Compound & Symmetry & Theory & Remark & Lowest energy among non-FM spin configurations, referenced to FM [meV per magnetic atom] \\
\hline
K$_{6}$Mn$_{2}$O$_{7}$ & C2/c & ML-r2SCAN+U & - & -1 \\
ScUCu$_{4}$ & F-43m & ML-r2SCAN meta-GGA & - & -26 \\
Cu$_{4}$HfGeO$_{8}$ & F-43m & ML-r2SCAN meta-GGA & - & -8 \\
SnNi$_{3}$O$_{4}$ & P-3m1 & ML-r2SCAN+U & - & -52 \\
ZrCu$_{2}$As$_{2}$ & Pnma & ML-r2SCAN+rVV10 & - & -2 \\
ThMoO4 & P21 & ML-r2SCAN+rVV10 & - & -12 \\
CuTiO$_{3}$ (copper(II) titanate) & R-3 & ML-r2SCAN meta-GGA & - & -12 \\
GaCu$_{2}$Ni$_{3}$Rh$_{6}$ & Fmm2 & ML-r2SCAN meta-GGA & - & 12 \\
FeIn$_{2}$ & Fddd & ML-r2SCAN meta-GGA & - & -6 \\
LiAgFeCrS$_{4}$ & I-4 & ML-r2SCAN meta-GGA & - & -151 \\
ZrV2O5 & Pnma & ML-r2SCAN+U & - & -6 \\
Tb$_{2}$Ca$_{3}$Co$_{2}$ & Cmmm & ML-r2SCAN meta-GGA & 4f moments left out & -15 \\
MnFe$_{5}$B$_{3}$ & Cmcm & ML-r2SCAN meta-GGA & - & 53 \\
Fe2SCl2 & C2 & ML-r2SCAN meta-GGA & - & -115 \\
Tb2Mn2Al & Immm & ML-r2SCAN meta-GGA & 4f moments left out & -125 \\
RhMo$_{2}$O$_{6}$ & P4$_{2}$/mnm & ML-r2SCAN meta-GGA & - & 0 \\